Machine-learning estimates for materials that may not exist (not first-principles results):

GeBiSbSe₇(201) surface (Pnma), from the bulk band edges by ML-DFT-r2SCAN → IP 5.5 eV